Calculated results with some random noise added

Within approximate hybrid DFT (HSE06), beryllium on the gallium site adjacent to manganese on the gallium site in wurtzite GaN (P6$_{3}$mc, no. 186) is found to have an E$_{c}$ − ε(-2/-1) of 1.05 eV.
Within approximate hybrid DFT (HSE06), O on C's site next to O on C's site in C (Fd-3m) is found to have a donor ionization energy (0/+1) of 3.38 eV.
Ti on Hf's site next to a vacancy of Hf in HfSiO4 (I41/amd) was studied in approximate hybrid DFT (HSE06) (remark: the host may rearrange around Ti_Hf–v_Hf(+1)), where its donor ionization energy (0/+1) equals 6.22 eV.
Mg on Si's site next to a vacancy of Si in 4H-SiC (P63mc) was studied in approximate hybrid DFT (HSE06) (remark: Mg_Si–v_Si(-3) can rearrange into a lower defect; Mg_Si–v_Si(-4) may not be converged; Mg_Si–v_Si can rearrange into a lower defect), where its E$_{c}$ − ε(-4/-3) equals 0.54 eV.
Aluminum on the hafnium site adjacent to tin on the hafnium site in m-HfO$_{2}$ was studied in approximate hybrid DFT (HSE06), where its E$_{c}$ − ε(-1/0) equals 4.88 eV.
Within approximate hybrid DFT (HSE06), molybdenum on the indium site adjacent to nitrogen on the oxygen site in cubic In$_{2}$O$_{3}$ is found to have an E$_{c}$ − ε(+1/+2) of 0.31 eV.
Zinc on the gallium site adjacent to a gallium vacancy defect in CuAu-I ordered GaInAs$_{2}$ (an ordered alloy) was studied in approximate hybrid DFT (HSE06) (remark: Zn_Ga–v_Ga(-2) is lower with its parts further apart; the host may rearrange around Zn_Ga–v_Ga(-2); Zn_Ga–v_Ga can rearrange into a lower defect; at or just beyond a band edge in HSE06), where its E$_{c}$ − ε(-3/-2) equals 0.2 eV.
Niobium on the zirconium site adjacent to a zirconium vacancy defect in monoclinic ZrO$_{2}$ (P2$_{1}$/c, no. 14) was studied in approximate hybrid DFT (HSE06), where its E$_{c}$ − ε(-4/-3) equals 0.56 eV.
Tantalum on the hafnium site adjacent to a zirconium vacancy defect in monoclinic ZrHfO$_{4}$ (Pc, no. 7) (an ordered alloy) was studied in approximate hybrid DFT (HSE06) (remark: some electrons of Ta_Hf–v_Zr(-7) may be the host's own; Ta_Hf–v_Zr(-7) may not be converged; Ta_Hf–v_Zr can rearrange into a lower defect), where its E$_{c}$ − ε(-7/-4) equals -0.02 eV.
N on O's site next to interstitial H in rhombohedral LaAlO3 (R-3c) was studied in approximate hybrid DFT (HSE06), where its E$_{c}$ − ε(-2/0) equals 0.33 eV.
Within approximate hybrid DFT (HSE06), carbon on the oxygen site adjacent to hafnium on the silicon site in low quartz (SiO$_{2}$) (remark: C_O–Hf_Si(+3) has rearranged away from the named sites; C_O–Hf_Si(+3) may not be converged; C_O–Hf_Si(+2) may not be converged; the host may rearrange around C_O–Hf_Si(+2); the host may rearrange around C_O–Hf_Si(+3)) is found to have an E$_{c}$ − ε(+2/+3) of 7.08 eV.